Estimated by a model fitted to DFT

| Crystal | Symmetry | System | Functional | Remark | Result |
|---|---|---|---|---|---|
| monoclinic HfO₂ | P2₁/c | calcium-boron pair (Ca_Hf–B_Hf) | ML-predicted HSE06 | shallow levels aren't counted | transition level above valence band (0/-1) 0.93 eV |
| α-Al₂O₃ | - | fluorine-beryllium pair (F_O–Be_Al) | ML-estimated HSE06 | shallow levels aren't counted | transition level above valence band (0/-2) 7.96 eV |
| cubic diamond (C) | - | carbon-titanium pair (Cᵢ–Ti_C) | ML-HSE06 | shallow levels aren't counted | transition level above valence band (+2/+1) 1.1 eV |